Estimates, from a fitted model

For each compound: ML-estimated static dielectric constant; ML-estimated Debye temperature [K]; ML-estimated volume per atom [Å³]; ML-estimated thermal conductivity [W/(m K)]
GdCrS₃ 20.9 356 18.52 1.91
Yb0.8Eu0.2H3S3 10.7 257 15.93 1.85
KCeP₂H₂CO₇ 6.9 378 12.96 1.96
Al0.14Ga0.86As 12.6 342 22.6 11.7
Si₀.₀₅Sn₀.₉₅Te 160 194 31.5 2.04
RbAsWO₆ 15.7 331 15.28 2.07
RbC₃ [I4/mcm, tetragonal] 5.3 212 21.5 4.49
YAl₂Au₃O₉ 9.4 373 12.17 4.56
ErGa3B4O12 [R32] 11.6 587 9.47 4.79
Ba₈SiCl₁₂O₄ 9.1 214 27.0 0.88
Sr₄Ta₂WO₁₂ 30.6 387 13.28 1.43
CaEr₂O₄ 20.0 409 13.68 2.25
Ba₂YTa₀.₀₅Nb₀.₉₅Ce₀.₀₁₆O₆.₀₃₂ 42.7 454 15.01 3.06
Rb₂AgBO₃ 7.3 207 18.84 1.04
Ca₂HoNbO₆ 27.2 494 13.01 2.23
Ba0.5Ca1.5Ce0.016YNbO6.032 31.7 496 13.64 1.99
GdV3Pb3O12 25.0 281 14.92 1.46
Ca₂ZnMoO₆ [I4/m, tetragonal] 27.7 449 11.67 2.44
Ge₂O₃ 8.3 339 13.93 8.6
Ca₅Ta₂Nb₂O₁₅ 34.0 486 12.56 1.45
Li₂CaTiO₄ [Fm-3m, cubic] 18.2 638 10.41 3.17
Nd₂V₄Zn₂O₁₅ 12.1 377 13.42 2.26
LiTi₂BO₆ 24.3 615 10.31 4.13
Pb₀.₉₂Mn₀.₀₈ZrO₃ [P4mm, tetragonal] 97 361 14.26 2.01
Co₃Bi₃CO₁₁ 29.9 301 12.51 1.71
AlCuTeHO₅ 9.6 399 11.47 2.35
Li₄CoFeC₄O₁₀ 7.4 480 10.47 2.61
BaTi₀.₁₃Mn₀.₈₇O₃ 28.5 408 13.19 1.93
MgGeW3N6 16.1 505 10.81 13.0
Ba₂NiGe₂O₇ 9.0 362 16.06 2.62
EuBr3 8.0 149 30.1 1.14
V₂PbO₇ 16.0 306 14.76 2.32